Surrogate-model predictions

Formula & Space group & Case & Method & Remark & Result \\
\hline
4H-SiC & - & Fe_Si–Sb_Si pair & ML-HSE06 & shallow levels aren't counted & acceptor ionization energy (0/1-) 2.68 eV \\
bixbyite Sc2O3 & - & diffusion of interstitial cobalt, net charge 0 & ML-estimated r2SCAN & - & migration barrier 0.84 eV \\
α-quartz SiO2 & P3221 & Al on Si's site next to Re on Si's site & ML-estimated HSE06 & - & E_bind (positive means attraction) for neutral pair from neutral constituents 4.09 eV \\
bixbyite In2O3 & Ia-3 & Sb_In–V_In pair & ML-HSE06 & - & E_bind (positive means attraction) for Fermi level at the host's own trapped hole's level -0.38 eV \\
α-Al2O3 & R-3c & Be on Al's site next to Hf on Al's site & surrogate HSE06 & - & E_bind (positive means attraction) for Be_Al¹⁺ + Hf_Al¹⁺ ⇌ (Be_Al–Hf_Al)²⁺ 0.04 eV \\
HfO2 & Pca21 & Mo on Hf's site next to Zr on Hf's site & ML-estimated HSE06 & - & E_bind (positive means attraction) for neutral pair from neutral constituents -0.01 eV \\
Si2N2O & Cmc21 & C on O's site next to interstitial Na & surrogate HSE06 & - & E_bind (positive means attraction) for C_O¹⁻ + Na_i¹⁺ ⇌ (C_O–Na_i)⁰ 1.29 eV \\
2H-MoS2 & P63/mmc & Na_Mo–H_i pair & estimated HSE06 & - & E_bind (positive means attraction) for Na_Mo³⁻ + H_i¹⁺ ⇌ (Na_Mo–H_i)²⁻ 1.89 eV \\
GaAs & - & P_Ga–Na_i pair & surrogate HSE06 & - & E_bind (positive means attraction) for Fermi energy at the valence band edge -0.72 eV \\
AlAs & - & Hf_Al–C_i pair & ML-predicted HSE06 & - & E_bind (positive means attraction) for Hf_Al¹⁺ + C_i¹⁻ ⇌ (Hf_Al–C_i)⁰ 1.01 eV \\
diamond (C) & - & Te_C–C_i pair & ML-predicted HSE06 & - & E_bind (positive means attraction) for Te_C⁰ + C_i¹⁻ ⇌ (Te_C–C_i)¹⁻ 4.75 eV \\
zircon-type HfSiO4 & - & Be_Hf–C_Si pair & ML-HSE06 & - & E_bind (positive means attraction) for Fermi energy at the valence band edge 0.45 eV \\
AlN & - & Fe_Al–Ti_Al pair & ML-HSE06 & - & E_bind (positive means attraction) for neutral pair from neutral constituents 1.01 eV \\
Si & - & diffusion of interstitial yttrium, singly positive & ML-r2SCAN & - & migration barrier 1.69 eV \\
cubic BAs & F-43m & F on As's site next to a vacancy of B & estimated HSE06 & shallow levels aren't counted & double acceptor level (1-/2-) above Ev 1.65 eV \\
alpha-SnO & P4/nmm & In on Sn's site next to interstitial Be & ML-predicted HSE06 & - & E_bind (positive means attraction) for neutral pair from neutral constituents 1.3 eV \\